Output of a DFT surrogate for real and hypothetical materials

We ran ML-r2SCAN+rVV10 on cubic ZrMo₂ (110) on top of hexagonal AlN (101̄0) (remark: this method failed a lab check) and found that its work of separation is 3.1 J/m².